Estimates for ideal, clean interfaces

| formula | method | remark | interfacial work of separation [J/m²] |
|---|---|---|---|
| MgGeP2(110)/Sr2B2O5(001) interface | ML-r2SCAN+rVV10 | - | 1.11 |
| TiSi(210)/K2SnCl6(100) interface | ML-r2SCAN+rVV10 | this method failed a lab check: work of separation | 0.41 |
| PtSe2(0001)/TiGe2(010) interface | ML-r2SCAN+rVV10 | - | 0.64 |
| Pm-3m YbHg(110) on Pnma YFeO3(100) | ML-r2SCAN+rVV10 | this method failed a lab check: work of separation | 2.06 |
| PdAs2(111)/InP(111)A interface | ML-r2SCAN+rVV10 | this method failed a lab check: work of separation | 1.75 |
| TiSi2(001) (Fddd)/Ni3Ge(111) interface | ML-r2SCAN+rVV10 | - | 4.55 |
| interface between Cu(001) and rutile-structured TiO2(100) | ML-r2SCAN+rVV10 | this method failed a lab check: a work of adhesion's change between two substrates | 0.92 |
| Gd3GaO6(110)/RuSb2(110) interface | ML-r2SCAN+rVV10 | - | 0.56 |
| LaMg(111)/V2AlC(0001) interface | ML-r2SCAN+rVV10 | - | 2.81 |
| YCo5(10-10)/Ta2B(101) interface | ML-r2SCAN+rVV10 | - | 5.32 |
| I4/mcm Pt3Ge(112) on Pnma YScO3(001) | ML-r2SCAN+rVV10 | this method failed a lab check: work of separation | 2 |
| interface between NiAl(110) and polar orthorhombic hafnia-structured ZrO2(210) | ML-r2SCAN+rVV10 | this method failed a lab check: a work of adhesion's change between two substrates | 1.09 |
| Pm-3m ScPt3(100) on Pnma BaH2(100) | ML-r2SCAN+rVV10 | this method failed a lab check: work of separation | 2.3 |
| Pm-3m YMg(110) on Fm-3m LaS(100) | ML-r2SCAN+rVV10 | - | 1.12 |
| LaTe(100)/Nd(0001) interface | ML-r2SCAN+rVV10 | - | 1.14 |
| TaN(11-20) (P-6m2)/TaIr3(110) interface | ML-r2SCAN+rVV10 | - | 4.84 |